LaTiB4 (P6/mmm, no. 191) by ML-r2SCAN meta-GGA → predicted band gap 0.00 eV
La5Mg (C2/m) by ML-r2SCAN meta-GGA → predicted band gap 0.00 eV
Ca2CoO4 (Pmmn, no. 59) by ML-r2SCAN+U → predicted band gap 0.83 eV
Sr3V5O12 (Ia-3d, no. 230) by ML-r2SCAN meta-GGA → predicted band gap 0.00 eV
BeW2N4 (R3m) by ML-r2SCAN meta-GGA → predicted band gap 0.78 eV
SrBe2S3 (Cmcm) by ML-r2SCAN meta-GGA → predicted band gap 2.90 eV
CsNpCl6 (R-3m, no. 166) by ML-r2SCAN+rVV10 → predicted band gap 0.98 eV
Al(HPO4)(H2PO4)·H2O (P2_1/c, no. 14) by ML-r2SCAN meta-GGA → predicted band gap 6.58 eV